However they are worded, all statements below give machine-learned estimates of the named method's results, not calculations or measurements. Some random noise has been added.

The table lists the ML-HSE06 pair binding energy for the S interstitial paired with one Cd atom in place of a host Ga atom at nearest-neighbour distance in zinc-blende GaP (remark: all defects neutral) as 0.9 eV.
Based on ML-HSE06, the neutral complex binding energy for Si at a site normally held by Ga paired with interstitial Ti at nearest-neighbour distance in InGaAs2 is estimated at 0.2 eV.
As for one Ti atom in an interstitial position and an extra Cu atom between lattice sites in adjacent positions in the bixbyite In2O3 lattice, the defect-pair binding energy (all species neutral, positive for attraction) with ML-HSE06 comes out at 0.7 eV.
Question: For the nearest-neighbour pair of a single Pd atom replacing Ca and the Li_i defect in CaF2 (Fm-3m), what is the pair binding energy (energy of the isolated neutral defects minus that of the neutral pair) in ML-HSE06? Answer: about 2.86 eV.
ML-HSE06 predicts the neutral-pair binding energy (positive when the pair is more stable than its separate neutral parts) for a pair of adjacent defects in SrTiO3 (I4/mcm) comprising interstitial F and Pd at a site normally held by Sr to be about 4.0 eV.
